Machine-learning estimates for known or invented materials:

Sr2FeUO6 (Fm-3m), at 300 K / ML-r2SCAN+U / isotopically pure lattice thermal conductivity 3.4 W/(m K)
amorphous SiO2/HfO2 with an oxide layer of 50% In and 50% Na / ML-DFT-r2SCAN (remark: a learned potential made the glass; this method failed a lab check; the HfO2 is largely crystalline) / threshold shift -0.976 V